cubic TiCrMnAl (space group F-43m) | ML-DFT-r2SCAN | resistivity ρ at 300 K 53 μΩ-cm
monoclinic ordered BaZn₀.₅Cd₀.₅Sn₂ (space group Pm) | ML-DFT-r2SCAN | resistivity ρ at 300 K 61 μΩ-cm
tetragonal Hf₃MoAl₂ (space group P-42₁m) | ML-DFT-PBEsol | resistivity ρ at 300 K 89 μΩ-cm
orthorhombic YGeGa (space group Cmcm) | ML-DFT-r2SCAN | resistivity ρ at 300 K 24.1 μΩ-cm
cubic Zr₃TiFe₃Mo₂ (space group I-43m) | ML-DFT-r2SCAN | resistivity ρ at 300 K 74 μΩ-cm
tetragonal SrCoAg₃ (space group I4mm) | ML-DFT-r2SCAN | resistivity ρ at 300 K 17.7 μΩ-cm
tetragonal YAgSn (space group I4₁md) | ML-DFT-r2SCAN | resistivity ρ at 300 K 49 μΩ-cm
tetragonal CuAuSn (space group I4/mmm) | ML-PBEsol + SOC | resistivity ρ at 300 K 10.9 μΩ-cm
tetragonal PmGaGe (space group I4/mmm) | ML-DFT-r2SCAN | resistivity ρ at 300 K 34.5 μΩ-cm
tetragonal SrAu₄Zn₂ (space group I4/mmm) | ML-DFT-r2SCAN | resistivity ρ at 300 K 18.9 μΩ-cm
LuMn2Be2 (space group I4/mmm) | ML-DFT-PBEsol | resistivity ρ at 300 K 49 μΩ-cm
tetragonal Cu₂Te (space group P4/nmm) | ML-PBEsol + SOC | resistivity ρ at 300 K 25.6 μΩ-cm
hexagonal HfPtZn (space group P-62m) | ML-PBEsol + SOC | resistivity ρ at 300 K 58 μΩ-cm
SrLa3Zn20 (space group R3m) | ML-DFT-r2SCAN | resistivity ρ at 300 K 51 μΩ-cm
Li4B3C5 (space group Pmma) | ML-DFT-r2SCAN | resistivity ρ at 300 K 8.7 μΩ-cm
tetragonal NbVB₂ (space group I4/mcm) | ML-DFT-r2SCAN | resistivity ρ at 300 K 14.0 μΩ-cm
tetragonal CaMgMn₂Ge₂ (space group P-42m) | ML-DFT-r2SCAN | resistivity ρ at 300 K 89 μΩ-cm
Sr3Pt4Sn4 (space group I-43m) | ML-DFT-r2SCAN | resistivity ρ at 300 K 68 μΩ-cm
La8Ge3Se5 (space group R-3m) | ML-DFT-r2SCAN | resistivity ρ at 300 K 29.2 μΩ-cm
monoclinic Y₈ZrNb₇N₁₆ (space group Pm) | ML-PBEsol + SOC | resistivity ρ at 300 K 61 μΩ-cm
Y15Cu7Te7Se (space group Cmce) | ML-DFT-r2SCAN | resistivity ρ at 300 K 138 μΩ-cm
Zr2RuGe (space group P63/mmc) | ML-DFT-PBEsol | resistivity ρ at 300 K 70 μΩ-cm
orthorhombic NbOsTe₄ (space group Pmn2₁) | ML-DFT-r2SCAN | resistivity ρ at 300 K 161 μΩ-cm
rhombohedral Hf₅NbZnGaBi₂C₃ (space group R3m) | ML-DFT-r2SCAN | resistivity ρ at 300 K 27.7 μΩ-cm